Predictions of a model fitted to DFT for known or invented materials (not calculations).

Mo7Se20 [No. 143], (10-12) facet, from the bulk band edges by ML-HSE06 → IP 5.58 eV